Rough figures, taken from calculations and perturbed at random

Crystal & Space group & System & Functional & Remark & Result \\
\hline
monoclinic Ga2O3 & - & Be_Ga-N_O pair & approximate HSE06 & Be_Ga–N_O(+2) has rearranged away from the named sites; the host may rearrange around Be_Ga–N_O(+2); the host may rearrange around Be_Ga–N_O(+3) & +3/+2 level, VBM-referenced 1.3 eV \\
wurtzite GaN & P63mc & S on N's site next to Si on Ga's site & approximate HSE06 & - & binding energy of the neutral pair -1.27 eV \\
zinc-blende InP & - & C at a site normally held by P and substitutional Zn on the In site on neighbouring sites & approximate HSE06 & - & transition level for -1/-2 relative to the VBM 0.6 eV \\
α-Al2O3 & - & first-neighbour pair formed by Ca occupying one Al site and one La atom in place of a host Al atom & approximate HSE06 & the host may rearrange around Ca_Al–La_Al(+1) & reaction energy gain for Ca_Al(0) + La_Al(+1) → Ca_Al–La_Al(+1) 0.95 eV \\
rhombohedral LiTaO3 & - & P interstitial with charge +3 & approximate r2SCAN & - & migration energy (within the (0 0 1) plane) 3.66 eV \\
monoclinic HfO2 & - & C in place of one O atom paired with a vacancy on the O site & approximate HSE06 & C_O–v_O(+8) may not be converged; C_O–v_O(+6) may not be converged & +8/+6 thermodynamic level below the CBM 4.62 eV \\
monoclinic ZrO2 & P21/c & Mg_Zr substitution beside Cl in place of one O atom & approximate HSE06 & - & complex binding energy, Cl_O(0) + Mg_Zr(-2) → Cl_O–Mg_Zr(-2) 2.05 eV \\
zinc-blende ZnSe & - & 0 state of Ni on interstitial sites & approximate r2SCAN & - & kinetic barrier to long-range diffusion (in all three dimensions) 0.7 eV \\